Rough figures, taken from calculations and perturbed at random

- GaP (F-43m), Mn migration by the interstitial mechanism, zinc-blende, charge 0, unpaired electrons: 3: approximate HSE06 hybrid DFT migration barrier for 3D diffusion 0.96 eV
- diamond-cubic C, bromine hopping between interstitial positions, q=-1: approximate HSE06 hybrid DFT (remark: r2SCAN's barrier changed by +0.36 eV from the smaller supercell to the larger, so it may not be converged in the cell's size) migration barrier for 3D diffusion 5.46 eV
- hexagonal GaN, zinc-fluorine pair (Zn_{Ga}–F_{i}): approximate HSE06 hybrid DFT (remark: Zn_Ga–F_i can rearrange into a lower defect; F_i can rearrange into a lower defect) binding energy Eb for Fermi energy at the conduction band edge (positive = bound) 0.11 eV
- HfO2 (Pca21), Sr on Hf's site next to interstitial H: approximate HSE06 hybrid DFT binding energy Eb for Sr_{Hf}^{2-} + H_{i}^{+} ⇌ (Sr_{Hf}–H_{i})^{-} (positive = bound) 0.89 eV
- rhombohedral LaAlO3 (R-3c, No. 167), calcium-magnesium pair (Ca_{La}–Mg_{Al}): approximate HSE06 hybrid DFT (remark: the host may rearrange around Ca_La–Mg_Al(+1)) (+/0) CTL above the VBM 0.76 eV
- ordered ferroelectric HfZrO4, antimony hopping between interstitial positions, q=+5: approximate r2SCAN meta-GGA (remark: The r2SCAN search in the smaller supercell gave a path whose top lies 0.3 eV above this path's highest saddle in that same cell; In r2SCAN the search met a form with two or more host atoms on other elements' sites, 2.4 eV under the path's top) migration energy barrier Em parallel to the (0 1 0) plane 2.88 eV
- InGaZnO4 (P2/m), W on In's site next to interstitial F, an ordered alloy: approximate HSE06 hybrid DFT (remark: F_i can rearrange into a lower defect) binding energy Eb for W_{In}^{2+} + F_{i}^{-} ⇌ (W_{In}–F_{i})^{+} (positive = bound) 1.37 eV
- bixbyite Sc2O3, vacancy-hydrogen pair (V_{O}–H_{i}): approximate HSE06 hybrid DFT (remark: the atom fills the vacancy) binding energy Eb for V_{O}^{+} + H_{i}^{-} ⇌ (V_{O}–H_{i})^{0} (positive = bound) 1.18 eV
- zinc-blende ZnSe (F-43m, No. 216), indium-vacancy pair (In_{Zn}–V_{Zn}): approximate HSE06 hybrid DFT (0/−) CTL above the VBM 0.23 eV
- molybdenite (MoS2) (P6_3/mmc, No. 194), carbon-tungsten pair (C_{S}–W_{Mo}): approximate HSE06 hybrid DFT binding energy Eb for neutral defects (positive = bound) -0.33 eV
- rutile TiO2, nickel hopping between interstitial positions, q=+2, unpaired electrons: 2: approximate r2SCAN meta-GGA (remark: By the program's test, r2SCAN's top is a crossing of two electronic states, and not a smooth saddle) barrier to migration in the [0 0 1] direction 0.61 eV
- rock-salt MgO, cobalt hopping between interstitial positions, q=+1, unpaired electrons: 2: approximate HSE06 hybrid DFT migration barrier for 3D diffusion 0.03 eV
- cubic GaSb, beryllium-beryllium pair (Be_{Ga}–Be_{Ga}): approximate HSE06 hybrid DFT binding energy Eb for Be_{Ga}^{-} + Be_{Ga}^{-} ⇌ (Be_{Ga}–Be_{Ga})^{2-} (positive = bound) -0.48 eV
- diamond cubic Si, zinc-silicon pair (Zn_{Si}–Si_{i}): approximate HSE06 hybrid DFT (remark: Zn_Si–Si_i(0) has rearranged away from the named sites) binding energy Eb for Zn_{Si}^{2-} + Si_{i}^{2+} ⇌ (Zn_{Si}–Si_{i})^{0} (positive = bound) 3.39 eV
- ordered zinc-blende SiGe, fluorine hopping between interstitial positions, q=-1: approximate r2SCAN meta-GGA migration barrier for 3D diffusion 1.28 eV
- hexagonal La2O3, fluorine-nitrogen pair (F_{O}–N_{O}): approximate HSE06 hybrid DFT (remark: F_O–N_O(+2) has rearranged away from the named sites; the host may rearrange around F_O–N_O(+2); the host may rearrange around N_O(+1)) binding energy Eb for F_{O}^{+} + N_{O}^{+} ⇌ (F_{O}–N_{O})^{2+} (positive = bound) 0.42 eV
- zinc-blende AlAs (F-43m), vacancy of Al next to interstitial H: approximate HSE06 hybrid DFT (remark: v_Al–H_i can rearrange into a lower defect) (+/0) CTL above the VBM -0.04 eV
- beta-Ga2O3 (C2/m), S on O's site next to interstitial H: approximate HSE06 hybrid DFT (remark: S_O–H_i(+5) may not be converged; the host may rearrange around S_O–H_i(+5); S_O(+4) may not be converged; the host may rearrange around S_O(+4)) binding energy Eb for S_{O}^{4+} + H_{i}^{+} ⇌ (S_{O}–H_{i})^{5+} (positive = bound) -1.06 eV
- wurtzite ZnO (P6_3mc, No. 186), magnesium-sulfur pair (Mg_{Zn}–S_{O}): approximate HSE06 hybrid DFT (remark: the host may rearrange around S_O(+2)) binding energy Eb for Fermi energy at the valence band edge (positive = bound) -0.15 eV
- wurtzite AlN, boron-zirconium pair (B_{Al}–Zr_{Al}): approximate HSE06 hybrid DFT (remark: some electrons of B_Al–Zr_Al(-2) may be the host's own) (−/2−) CTL above the VBM 5.65 eV
- wurtzite BeO (P63mc), interstitial H next to interstitial H: approximate HSE06 hybrid DFT (2+/0) CTL above the VBM 3.43 eV
- zinc-blende GaAs, carbon-gallium pair (C_{As}–Ga_{As}): approximate HSE06 hybrid DFT (2−/3−) CTL above the VBM 1.28 eV
- ceria (CeO2) (Fm-3m), Sc on Ce's site: approximate HSE06 hybrid DFT (remark: the host may rearrange around Sc_Ce(+1); the host may rearrange around Sc_Ce(+2)) (2+/+) CTL above the VBM 0.12 eV
- alpha-Al2O3 (R-3c, No. 167), magnesium-copper pair (Mg_{Al}–Cu_{i}): approximate HSE06 hybrid DFT (remark: Mg_Al–Cu_i can rearrange into a lower defect) binding energy Eb for Fermi energy at mid-gap (positive = bound) 0.58 eV
- rhombohedral YOF, diffusion of yttrium-site indium via yttrium vacancies, q=-3: approximate r2SCAN meta-GGA migration energy barrier Em parallel to the (0 0 1) plane 2.15 eV
- HfSiO4 (I41/amd), B on Si's site next to F on O's site: approximate HSE06 hybrid DFT (remark: the host may rearrange around F_O(-1)) binding energy Eb for B_{Si}^{-} + F_{O}^{-} ⇌ (B_{Si}–F_{O})^{2-} (positive = bound) 0.35 eV
- monoclinic ZrO2 (P21/c), Hf on Zr's site next to Hf on Zr's site: approximate HSE06 hybrid DFT binding energy Eb for neutral defects (positive = bound) 0.37 eV
- 3C-SiC (F-43m), C on Si's site next to interstitial H: approximate HSE06 hybrid DFT (+/0) CTL above the VBM 1.95 eV
- CaF2 (Fm-3m), La on Ca's site next to interstitial H: approximate HSE06 hybrid DFT (remark: the host may rearrange around La_Ca–H_i(-1)) binding energy Eb for La_{Ca}^{0} + H_{i}^{-} ⇌ (La_{Ca}–H_{i})^{-} (positive = bound) 1.14 eV
- zinc-blende InP (F-43m, No. 216), carbon-phosphorus pair (C_{P}–P_{In}): approximate HSE06 hybrid DFT (+/0) CTL above the VBM 1.42 eV
- CuAu-type InGaAs2, silicon-vacancy pair (Si_{In}–V_{As}), ordered alloy structure: approximate HSE06 hybrid DFT (remark: the host may rearrange around Si_In–v_As(0)) (2+/0) CTL above the VBM 0.38 eV
- alpha-quartz SiO2, zirconium-fluorine pair (Zr_{Si}–F_{i}): approximate HSE06 hybrid DFT (remark: Zr_Si–F_i can rearrange into a lower defect; F_i can rearrange into a lower defect) binding energy Eb for Fermi energy at mid-gap (positive = bound) 0.67 eV